Cs3CoO2 (Pnma) features an ML-estimated maximum zone-centre phonon frequency of 469 cm⁻¹.
// IAgO2: ML-estimated highest zone-center phonon frequency is 648 cm⁻¹
The accepted ML-estimated highest phonon frequency of Cs3CoZn4NO2.95S0.05 is 802 cm⁻¹.
Rb2KMnC6N6 (space group P21/c) is described by an ML-estimated highest optical phonon frequency of 257 meV.
Per our discussion, Na3GdBi2 has an ML-estimated highest phonon frequency of 170 cm⁻¹.
Sr2AsCl (R-3m) datasheet
ML-estimated maximum zone-centre phonon frequency (typ.): 204 cm-1
The ML-estimated highest optical mode frequency of As2Se1.52Te1.48 is 6.85 THz.
Property summary for Gd2InVO7: ML-estimated maximum zone-centre phonon frequency, 850 cm⁻¹.